# Output of a DFT surrogate for known or invented materials (not calculations)

cubic CoSi(110)/cubic SrTiO₃(110) interface; ML-r²SCAN+rVV10 (remark: this method failed a lab check); interface separation energy: 1.32 J m⁻²
TaAs3O10 (P4/n); ML-DFT-HSE06; predicted bandgap: 4.57 eV
MgWF₆ (C2/m); ML-DFT-HSE06; predicted bandgap: 2.12 eV
SbAsPtO6F2 (I41/a); ML-r²SCAN and r²SCAN+rVV10; ion-clamped dielectric constant: 3.97
Sr7MnCu16O24 (Pmmm); ML-r²SCAN+U, with HSE06's ε∞; ε(0): 12.6
In₂Ge₃Sb₂ (R3̄m); ML-r²SCAN+rVV10; plasma energy: 3.55 eV
PdBi2 on Ga2AsP(001); ML-DFT-r2SCAN; interface energy per unit area: 0.79 J m⁻²
orthorhombic MgGeN₂(010)/cubic ScSe(100) interface; ML-r²SCAN+rVV10 (remark: this method failed a lab check); interface separation energy: 1.88 J m⁻²